Approximate values from a learned model for known or invented materials:

ML-r²SCAN with HSE06 band edges run on tetragonal ordered In0.5Ga0.5P (I-42d, No. 122), Mg_In, in the growth that favours it most (remark: further charges may be stable) finished: ΔEf(q = 0) with the Fermi energy at the VBM = 1.20 eV
ML-r2SCAN run on cubic Y2Pd9Cu (Pn-3m, No. 224) finished: Im ε_inter at ħω = 1.25 eV = 18.8
ML-r2SCAN run on tetragonal La12ZnCo6Pt2Se (I4/mmm, No. 139) finished: transport spin polarization Pt = 13 %
ML-r2SCAN run on SrBiF5 (C2/c) finished: r2SCAN gap without SOC = 4.96 eV
ML-r2SCAN run on AlMg2O2(VO4) (Cc) finished: specific heat at constant volume at 298 K = 0.793 kJ/(kg K)
ML-r²SCAN+rVV10 shifted to the HSE06 gap run on tetragonal NaThSe4 (P4/nbm, No. 125) finished: ordinary index no at 589 nm (E ⊥ c) = 3.39
ML-r2SCAN run on orthorhombic V2Ru3Pt3 (Pmmm, No. 47) finished: C_abs/V of a small sphere in water (400–700 nm) = 6.33 μm²/μm³
ML-r²SCAN+rVV10 run on monoclinic Ba12Pd5Ag (C2/m, No. 12) finished: electrical resistivity times electron mean free path (ρ·λ) for transport along the best axis = 39.3 ×10⁻¹⁶ Ω m²